# Neural-network predictions for known or invented materials (not first-principles results)

Compound, Symmetry, Case, Theory, Median lifetime (heat carriers) [ps]
AgMgInSe3, Cm, at 300 K, ML-r²SCAN+rVV10, 7.8
In3AuO6, P-1, at 300 K, ML-r2SCAN meta-GGA, 15.9
Ca4La2Be2Nb3N11, Pca21, at 300 K, ML-r2SCAN meta-GGA, 6.7
Sr5MgP4, Cm, at 300 K, ML-r2SCAN meta-GGA, 10.3
CoMoRhO6, P21212, at 300 K, ML-r²SCAN+U+rVV10, 9.9
Cs2Mg3F8, C2/m, at 300 K, ML-r2SCAN meta-GGA, 5.5
SrSmBiO4, C2, at 300 K, ML-r²SCAN+U, 10.9
Ga5As3Se3, Pmm2, at 300 K, ML-r2SCAN meta-GGA, 38.2
SrAsP2, P-1, at 300 K, ML-r2SCAN meta-GGA, 12.2
CaMgTe2, P3m1, at 300 K, ML-r²SCAN+rVV10, 19.6
InLaN2, Pmc21, at 300 K, ML-r2SCAN meta-GGA, 19.6
Ca2Sn4Ge2S9, Pmc21, at 300 K, ML-r2SCAN meta-GGA, 4.5